Output of a DFT surrogate for possibly hypothetical materials (not calculations)

According to ML-r2SCAN with HSE06 band edges, the Dy_Bi defect in Bi₂DyO₄At (space group #123) (under the most favorable growth conditions for the defect) (remark: further charges may be stable) has a defect formation energy at mid-gap of 0.4 eV. According to ML-r²SCAN, an amorphous SiO₂–HfO₂ dielectric stack incorporating a layer of Ti–B–O with cation fractions of 75% Ti and 25% B (remark: a learned potential made the glass; this method failed a lab check; the HfO2 is largely crystalline) has a V_th shift of -0.10 V. According to ML-r2SCAN with HSE06's shift, amorphous As51Ga3Se46 (remark: a learned potential made the glass; this method failed a lab check) has a predicted Tauc optical gap of 1.3 eV. According to ML-r2SCAN with HSE06 band edges, N on O's site in TiSn6O8 (space group I-4) (in the growth that favours it most) (remark: further charges may be stable) has a defect formation energy at mid-gap of 1.6 eV. According to ML-r2SCAN+rVV10 with HSE06 band edges, NiAl(110) on TiO2(001) (anatase structure) has an n-SBH of 0.1 eV. According to ML-r²SCAN, the (11-20) surface of Ca4Y12Mg3ScNi4 (space group R3) has a specific surface energy of 0.9 J/m2. At the ML-HSE06 level, the Cr_As defect in pyrite-type PtAs₂ (remark: further charges may be stable) shows a (0/-1) CTL above the VBM of 0.3 eV. At the ML-HSE06 with spin–orbit coupling level, the AlAs₁₋ₓPₓ (x = 0.9375)/GaP interface grown on Al₀.₂₅Ga₀.₇₅As(001) (remark: this method failed a lab check) shows a CBO (second layer relative to the first layer) of 0.3 eV. According to an ML model of a learned potential, amorphous Si71Pt29 oxide has a density (d) of 3.0 g/cc. At the ML-r²SCAN level, Tl₂Rb₂Se₃S₃ (space group #36) shows an ε_elec from r2SCAN of 6.1. At the ML-r2SCAN+rVV10 with HSE06 band edges level, monolayer GaTe on Cd(10-10) (remark: this method failed a lab check) shows an n-SBH of 0.5 eV. According to ML-r2SCAN+U, NiAg₂F₈ (space group #14) has a m_h* of 6 mₑ.